Neural-network predictions for known or invented materials (not calculations)

ML-r²SCAN predicts that Ca4CuIn3 (space group Pmm2) has a C66 of 35 GPa.
ML-r²SCAN+rVV10 predicts that SrCa5As4 (space group C2/m, #12) has a C66 of 28 GPa.